ML estimates for materials that may not exist:

| formula | space group | case | theory | remark | valence band maximum below the vacuum level [eV] |
|---|---|---|---|---|---|
| Cl6H6O2Sn(001) surface | #92 | - | ML-r²SCAN+rVV10 | - | 7.7 |
| LiPN2 | I-42d | (112) surface | ML-r2SCAN | - | 5.6 |
| As6Hg3Mn(010) surface | #34 | - | ML-r²SCAN+rVV10 | - | 4.7 |
| Ag2MgS4Si(021) surface | #7 | - | ML-r2SCAN | - | 5.9 |
| CaGa2C2 | P63/mmc | (10-10) surface | ML-r2SCAN | - | 3.1 |
| S2Th(01-12) surface | #164 | - | ML-r²SCAN+rVV10 | - | 6.1 |
| Cd2SeTe2Zn(110) surface | #36 | - | ML-r²SCAN+rVV10 | - | 5.7 |
| H2O3Si2(101) surface | #114 | - | ML-r²SCAN+rVV10 | - | 7.8 |
| BeKP(311) surface | #216 | - | ML-r²SCAN+rVV10 | - | 2.7 |
| BrClHO4V(100) surface | #19 | - | ML-r²SCAN+U+rVV10 | - | 7.5 |
| La3Nd4AlSe12 | Pmm2 | (001) surface | ML-r2SCAN | 4f levels left out | 5.8 |
| K3NpSe4(111) surface | #13 | - | ML-r²SCAN+rVV10 | - | 4.2 |
| Bi2S11Te4(110) surface | #14 | - | ML-r²SCAN+rVV10 | - | 5.8 |
| BiMgSbSi6(10-1) surface | #5 | - | ML-r2SCAN | - | 4.7 |
| Ag3PSe4(110) surface | #218 | - | ML-r2SCAN | - | 5.3 |
| BeHg2Rb2Te4(102) surface | #121 | - | ML-r²SCAN+rVV10 | - | 4.6 |
| B12H12Hg2(10-2) surface | #14 | - | ML-r2SCAN | - | 6.8 |
| OSZr(110) surface | #129 | - | ML-r²SCAN+D4 | - | 6.3 |
| O3PbTi(11-20) surface | #148 | - | ML-r²SCAN+rVV10 | - | 5.8 |
| ordered Cs0.75K0.25Na2BO3(101) surface | #25 | - | ML-r2SCAN | - | 2.8 |
| AlFeH6Na(20-1) surface | #12 | - | ML-r2SCAN | - | 3.9 |
| As3BaPt2(001) surface | #14 | - | ML-r2SCAN | - | 3.8 |
| Ca2O5Sc2(100) surface | #11 | - | ML-r2SCAN | - | 5.2 |
| S6Sc2SnTl2(101) surface | #12 | - | ML-r2SCAN | - | 5.6 |
| Al3TiO6 | P1 | (10-1) surface | ML-r²SCAN+U+rVV10 | - | 3.9 |
| Ba3MgO6(100) surface | #14 | - | ML-r²SCAN+U | - | 3.9 |
| FeMn5O8(100) surface | #216 | - | ML-r²SCAN+U+rVV10 | - | 4.7 |
| As2SSeTe(10-2) surface | #11 | - | ML-r2SCAN | - | 5.2 |
| MgCN2 | I-42d | (110) surface | ML-r²SCAN+rVV10 | - | 6.0 |
| Er2Se2Te(105) surface | #71 | - | ML-r²SCAN+rVV10 | 4f levels left out | 5.5 |
| CsPtRb(0001) surface | #194 | - | ML-r²SCAN+rVV10 | - | 2.2 |
| CsTlPbI4 | P4/nmm | (001) surface | ML-r²SCAN+U+rVV10 | - | 5.5 |